These calculated values have been blurred a little, so none is exact.

The approximate r2SCAN+rVV10 data give the unrelaxed work of adhesion for monolayer BiOBr on Pt(100) as 0.63 J m-2.
The approximate r2SCAN value of the unrelaxed W_sep for crystalline Ta3NbC4/a-Al2O3, with 7 O/nm² at the interface (remark: a learned potential made the glass) is 1.5 J m-2.
The unrelaxed work of adhesion obtained with approximate r2SCAN+rVV10 for monolayer SnO on Ir(100) is 2.94 J m-2.
For a system consisting of crystalline IrW/a-HfO2, with 7 O/nm² at the interface (remark: a learned potential made the glass), the approximate r2SCAN unrelaxed W_sep is about 2.44 J m-2.
Property: unrelaxed work of adhesion; system: the Os(10-10)–1L SnSe interface (remark: the sheet didn't stay whole); approximate r2SCAN+rVV10 value: 3.7 J m-2.
Result for the graphite–1L ZrSe2 interface, approximate r2SCAN+rVV10 level, unrelaxed work of adhesion: 0.17 J m-2.
Our approximate r2SCAN estimate of the unrelaxed W_sep for crystalline HfZrN2 on amorphous ZrO2 with 2 O/nm² between them (remark: a learned potential made the glass) is about 4.12 J m-2.
With the approximate r2SCAN functional, the unrelaxed W_sep for WSi on amorphous Al2O3 (remark: a learned potential made the glass) works out to 1.42 J m-2.
At the approximate r2SCAN+rVV10 level, the unrelaxed work of adhesion for the 1T-TaS2–1L GaS interface is about 0.6 J m-2.
Turning to crystalline NbTaN2/a-HfO2 (remark: a learned potential made the glass), the approximate r2SCAN unrelaxed W_sep amounts to 2.30 J m-2.
The value we adopt for the approximate r2SCAN unrelaxed W_sep of Ni3Al on amorphous SiO2 (remark: a learned potential made the glass) is 1.00 J m-2.
For crystalline Ru3W/a-ZrO2, with 4.5 O/nm² at the interface (remark: a learned potential made the glass), we find the approximate r2SCAN unrelaxed W_sep to be about 2.51 J m-2.
Next is largely disordered AlPt/a-Al2O3, with 4.5 O/nm² at the interface (remark: a learned potential made the glass), where approximate r2SCAN puts the unrelaxed W_sep at about 2.4 J m-2.
Our approximate r2SCAN+rVV10 estimate of the unrelaxed work of adhesion for the Ag(111)–1L SnSe interface is 1.14 J m-2.
Using approximate r2SCAN+rVV10, we find that the unrelaxed work of adhesion for the ZrN(100)–1L HfSe2 interface is about 1.22 J m-2.
Approximate r2SCAN puts the unrelaxed W_sep for crystalline MoWC2/a-HfO2, with 7 O/nm² at the interface (remark: a learned potential made the glass) at about 2.82 J m-2.
The approximate r2SCAN prediction for the unrelaxed W_sep of Pd3Hf/a-SiO2 (remark: a learned potential made the glass) is about 0.72 J m-2.
The unrelaxed W_sep obtained with approximate r2SCAN for crystalline WAlC2/a-ZrO2, with 7 O/nm² at the interface (remark: a learned potential made the glass) is about 3.49 J m-2.
